Values estimated by a neural network (not simulated directly):

Task: estimate the ML-r²SCAN+rVV10 result for monoclinic Ge9 H6 O3 W1 (P2$_{1}$/m).
Answer: predicted direct band gap 1.02 eV

Task: estimate the ML-HSE06 result for orthorhombic Ba1 O5 Si2 (Cmce).
Answer: reflectivity below the band gap 0.076

Task: estimate the ML-r2SCAN result for cubic Cu1 Ir2 Zr1(2 1 1) (Fm$\bar{3}$m).
Answer: half the trace of the surface stress tensor (tensile positive) 2.75 N/m

Q: What does ML-r2SCAN give for tetragonal Ge4 La2 Mn1 Rh3 (P$\bar{4}$m2)?
A: The lowest plasmon energy is 14.9 eV.

Task: estimate the ML-r²SCAN shifted to the HSE06 gap result for orthorhombic Al1 B3 Ba1 O7 (Cmme).
Answer: optical absorption coefficient for vertical transitions at a wavelength of 589 nm 0.0 per μm

Q: What does ML-r2SCAN give for orthorhombic Be1 Ga4 P4 Se1 (Pmn2$_{1}$)?
A: The vib. free energy (100 K) is 46.9 meV/atom.

Q: What does ML-r²SCAN+U shifted to the HSE06 gap give for rhombohedral Fe3 O12 W4 (R$\bar{3}$)?
A: The optical absorption coefficient for vertical transitions at a wavelength of 589 nm is 9.3 per μm.

Q: What does ML-r2SCAN give for orthorhombic La2 Ni18 Po1 Zn3 (Pmm2)?
A: The lowest of the three principal unscreened plasma energies is 2.12 eV.